ML-DFT (r2SCAN) gives AlPt<sub>2</sub>Th (Pmmn, No. 59) an estimated band gap of 0.00 eV.
ML-r2SCAN+rVV10 gives 2L-YSe<sub>3</sub> (remark: this method failed a lab check) a work of separation of 0.372 J/m².
ML-r2SCAN+rVV10 predicts that H14PbC10I3N9 (P-1) has a mean electron mass of 2.43 m_e.
ML-hybrid DFT (HSE06) predicts that the (001) Ca<sub>3</sub>Se<sub>2</sub>O<sub>9</sub> surface (C2/c, No. 15) (from the bulk band edges) has an ionization energy of 6.98 eV.
ML-DFT (r2SCAN) gives the (0001) surface of CdTeF6 (R-3) an ionization energy of 7.55 eV.
ML-r2SCAN+rVV10 predicts that Al<sub>2</sub>CaF<sub>8</sub> (P1, No. 1) has a shear modulus of 34.3 GPa.
ML-r2SCAN+rVV10 gives ML gallium selenide contacted by zirconium nitride (100) a unrelaxed work of separation of 1.21 J/m².
ML-hybrid DFT (HSE06) predicts that Cr<sub>4</sub>NaKO<sub>13</sub> (R3, No. 146) has an estimated band gap of 3.71 eV.
ML-DFT (r2SCAN) gives TaPtMgO<sub>6</sub> (P-31c, No. 163) a shear modulus of 68 GPa.
ML-DFT (r2SCAN) predicts that VGaO<sub>4</sub> (I4<sub>1</sub>md, No. 109) (temperature: 300) has a mean lattice thermal conductivity with one isotope of each element at 300 K by the Boltzmann equation in r2SCAN of 3.9 W/(m K).
ML-r2SCAN+rVV10 gives Cu<sub>2</sub>NiGeP<sub>4</sub> (I4/mmm, No. 139) an estimated band gap of 0.00 eV.
ML-DFT (r2SCAN) predicts that hafnium oxide with a TaV overlayer (remark: a learned potential made the glass; this method failed a lab check) has an effective work function of 3.76 eV.
ML-r2SCAN and HSE06 predicts that NaBiSiS4 (P4/nnc) has an electronic permittivity of 5.97.
ML-DFT (r2SCAN) gives TaTi<sub>5</sub>C<sub>5</sub> (C2/m, No. 12) a bulk modulus of 240 GPa.
ML-r2SCAN with HSE06 band edges gives an iridium self-interstitial in Ir<sub>3</sub>CsTe<sub>8</sub> (P-1, No. 2) (remark: further charges may be stable) a transition level above valence band (+1/0) of 0.45 eV.
ML-DFT (r2SCAN) predicts that the (010) Rb<sub>2</sub>Se<sub>2</sub>O<sub>7</sub> surface (Fdd2, No. 43) has an ionization energy of 7.20 eV.